Estimates, from a fitted model

For each compound: ML-estimated Debye temperature Θ_D [K]; ML-estimated compression modulus [GPa]; ML-estimated volume per atom [Å³ per atom]
K4BaTe2I14: 111, 13.2, 43.2
Eu1 Sn2 (Cc): 193, 43.3, 28.4
Sm3Si2Os2 (Cmcm): 260, 107, 20.7
Ge0.95LaNi2P1.05: 375, 122, 16.30
La7I3 (P63mc): 149, 34.2, 35.1
MnCo2Te2: 213, 52, 18.81
Ge13 La3 Rh4 (Pm-3n): 304, 110, 19.02
Nb0.7SnGe0.3Ir2: 237, 208, 16.83
Ge2 Mn3 S6: 270, 45.3, 20.3
VNi2Te2: 202, 54, 18.49
Ce0.3Ho0.7: 154, 33.2, 32.4
Al2 Gd1 N1: 408, 101, 16.21
PtSb1.5Sn0.5: 250, 128, 22.7
Si0.04Sn0.96Pd: 244, 113, 18.72
GdGa3 (Pm-3m): 253, 71, 19.46
La0.8Yb0.2Ru2B2: 348, 167, 14.63
Ga1 Ni1 Sn1 Y4: 265, 65, 24.6
PrCo3B2: 550, 191, 11.57
PrAg3Pb2 (P6/mmm): 164, 63, 23.3
In1 Ni2 Ta1: 241, 173, 14.34
Cr1 Pd2: 334, 166, 14.37
DyInPd: 215, 93, 21.4
Br1 Cl3 Cu1 Ti1: 177, 16.6, 24.2
SrCu2As1.46Sb0.54: 235, 64, 20.0